Estimates, from a fitted model

Columns: ML-estimated highest optical mode frequency [cm⁻¹]; ML-estimated Debye temperature [kelvins]; ML-estimated thermal conductivity [W m⁻¹ K⁻¹]; ML-estimated modulus of compression [GPa]
BiSb$_{2}$O$_{3}$F$_{3}$ is 637, 232, 1.11, 43
Rb$_{7}$Hf$_{3}$ClF$_{24}$ is 663, 211, 1.02, 23
BaSm$_{3}$V$_{3}$Mo$_{3}$O$_{22}$ is 984, 331, 2.01, 74
BaNbS$_{3}$ is 400, 234, 2.20, 57
Cs$_{2}$LiBiBr$_{6}$ is 214, 134, 0.271, 16
BrN is 989, 117, 2.03, 7.5
Co$_{3}$Ge$_{2}$S$_{2}$ is 411, 409, 3.03, 120
TbSmO3 is 601, 398, 2.00, 150
POsTe is 446, 388, 12.0, 150
SiC$_{0.99}$N$_{0.01}$ is 884, 1100, 219, 220
Nd$_{10}$Ge$_{8}$O$_{3}$ is 340, 293, 4.03, 90
Rb3V2Rh9 is 288, 207, 10.2, 90
TlNO$_{4}$ is 1401, 191, 1.91, 33
Pt$_{3}$Se$_{4}$ is 228, 221, 19.7, 73
Ca$_{2}$WBeO$_{6}$ is 929, 526, 3.16, 150
Sc$_{9}$C$_{4}$Se$_{6}$N$_{7}$O$_{5}$ is 1885, 292, 4.25, 63
Cu$_{3}$PdS$_{3}$Cl is 390, 254, 1.56, 69
NiSnN$_{2}$ is 676, 474, 24.0, 160
Mn$_{2.98}$Cd$_{0.02}$CoN$_{0.74}$ is 567, 451, 10.4, 150
TaSi is 467, 406, 25.3, 220
Li4H4Ru is 1208, 536, 10.6, 37
Sc2C2 (space group Immm) is 770, 715, 24.3, 160
TiVF$_{9}$ is 887, 287, 1.41, 16
Si0.95Fe3C0.05 is 363, 488, 18.3, 170
Ru$_{0.08}$Pt$_{0.92}$O$_{2}$ is 730, 380, 26.7, 230
Rb2PdCl4 is 328, 163, 1.15, 14
Cu$_{0.85}$Zn$_{0.15}$O is 611, 336, 3.89, 130
KSi$_{3}$TaO$_{9}$ (space group P$\bar{6}$c2, #188) is 1166, 478, 2.66, 78
La$_{2}$Rb$_{3}$Fe$_{2}$Se$_{2}$Cl$_{23}$ is 367, 168, 0.71, 16
cesium tetraiodogallate is 212, 102, 0.454, 10
Eu2Cd2Se5 is 206, 189, 1.28, 52
Ca$_{2.51}$Hf$_{1.49}$Bi$_{3}$ is 204, 181, 1.63, 51